Estimates, from a fitted model

For each compound: ML-estimated band-gap energy [electronvolts]; ML-estimated hardness [GPa]
ZrW0.4Te1.6O8: 3.49, 6.6
PSI: 2.31, 0.81
HfSnS4: 1.85, 2.43
Sb0.41As0.59S: 1.66, 0.77
Ga2SnGe0.5Si0.5S6: 2.36, 2.59
CsSiB3S7 (#33): 3.45, 4.30
Rb2PbBr5.71I0.29: 2.22, 0.59
Ga0.3Sb1.7Se0.15: 0.45, 2.05
Cu2.4Cd0.6TeS3Cl: 1.66, 2.00
Zr0.21Ta1.79N3.03O0.12: 1.67, 19.5
NaIn2Se3Br: 2.23, 1.14
InSb0.8P0.2: 0.24, 2.93
Sr2Mg2Bi4O10: 3.02, 4.48
Ba0.92Zn0.08Te: 2.80, 1.34
Na0.3Cs0.7DyS2: 3.60, 2.31
Cd2N3I: 2.56, 2.11